# Neural-network predictions for real and hypothetical materials

| Crystal | Symmetry | Theory | Mean electron effective mass [electron masses] |
|---|---|---|---|
| monoclinic NdPtP2O7 | C2, no. 5 | ML-r²SCAN | 3 |
| trigonal Na6Te2O | P-3m1, no. 164 | ML-r2SCAN+rVV10 | 0.23 |
| orthorhombic K6IrRuO6 | Cmcm, no. 63 | ML-HSE06 with spin-orbit coupling where it matters, over all directions | 20 |
| monoclinic ordered Ta0.5Nb0.5O2 | C2/m, no. 12 | ML-r2SCAN, without spin-orbit coupling, over all directions | 1.4 |
| rhombohedral CaVF6 | R-3, no. 148 | ML-r2SCAN+U | 17 |
| orthorhombic BaBr2·H2F | Pnma, no. 62 | ML-r²SCAN | 0.5 |
| trigonal cadmium dichloride | P-3m1, no. 164 | ML-r2SCAN+U+rVV10 | 0.4 |
| cubic Ba4Mg2Mo2Rh2S12O3 | Fm-3m, no. 225 | ML-r²SCAN | 1.6 |
| K5LiAs2 | R3m | ML-r2SCAN+rVV10 | 0.21 |
| orthorhombic praseodymium cobaltate | Pnma, no. 62 | ML-r2SCAN+U | 1.4 |
| K20Sr3Ca2H30 | P21/c | ML-r²SCAN | 1.0 |
| hexagonal LaZn3N3 | P6_3/mmc, no. 194 | ML-r²SCAN | 0.20 |
| trigonal strontium metaphosphate | P-31m, no. 162 | ML-r2SCAN+rVV10 | 0.5 |
| monoclinic Na2CuPtO4 | P2/m, no. 10 | ML-r²SCAN | 3 |
| LaAs3O9 | C2221 | ML-r²SCAN | 0.6 |
| GaGeHS3 | C2/m | ML-r²SCAN | 0.5 |
| trigonal SrCaIrO6 | P-31c, no. 163 | ML-r2SCAN+U | 4 |
| TlCoPtS3 | P21/m | ML-r²SCAN | 1.0 |
| tetragonal Cs9Y2Sb4H9 | P-4m2, no. 115 | ML-r²SCAN | 0.9 |
| tetragonal Zr2FeNiSb2 | I-42d, no. 122 | ML-r²SCAN | 1.1 |
| tetragonal KBe3C3N9 | I-4, no. 82 | ML-r²SCAN | 2.0 |
| margarosanite (Ca2PbSi3O9) | - | ML-r2SCAN+rVV10 | 1.5 |
| cubic Nd3Au3As4 | I-43d, no. 220 | ML-r²SCAN | 0.26 |
| trigonal Mg6Cd2SeS7 | P3m1, no. 156 | ML-r²SCAN | 0.27 |